# ML estimates for real and hypothetical materials (not calculations)

junction between Ga0.375In0.625P and Ga0.125In0.875As, pseudomorphic on InP(001) | ML-HSE06+SOC (remark: this method failed a lab check) | electron barrier from the first layer into the second -0.57 eV
junction between ZnTe and Mg0.125Zn0.875Te, pseudomorphic on In0.75Al0.25As(001) | ML-HSE06+SOC (remark: this method failed a lab check) | electron barrier from the first layer into the second -0.03 eV
junction between AlSb0.625As0.375 and Cd0.5Hg0.5S, pseudomorphic on InP(001) | ML-HSE06+SOC (remark: this method failed a lab check) | electron barrier from the first layer into the second -1.31 eV
junction between InP0.625As0.375 and Al0.3125Ga0.6875As0.875P0.125, pseudomorphic on InP(001) | ML-HSE06+SOC (remark: this method failed a lab check) | electron barrier from the first layer into the second 0.42 eV